These calculated values have been blurred a little, so none is exact

| Formula | Space group | System | Theory | Remark | Eb ((Mg_Si-N_O)^2- formed from Mg_Si^2- + N_O^0, positive if bound) [eV] |
|---|---|---|---|---|---|
| alpha-quartz SiO2 | P3221 | Mg on Si's site next to N on O's site | approximate HSE06 | Mg_Si–N_O can rearrange into a lower defect | -0.4 |